Estimated by a model fitted to DFT

{"formula": "hexagonal C (0001)/ScNi2 (111)", "xc": "ML-estimated r2SCAN+rVV10", "work of interfacial separation [J m⁻²]": 1.2}
{"formula": "TbAs (100)/SnO2 (110)", "xc": "ML-estimated r2SCAN+rVV10", "remark": "this method failed a lab check: work of separation", "work of interfacial separation [J m⁻²]": 1.4}
{"formula": "cubic GaN (100)/TaRuSb (110)", "xc": "ML-estimated r2SCAN+rVV10", "work of interfacial separation [J m⁻²]": 3.9}
{"formula": "BiO2 (100)/ZrSe3 (001)", "xc": "ML-estimated r2SCAN+rVV10", "work of interfacial separation [J m⁻²]": 0.2}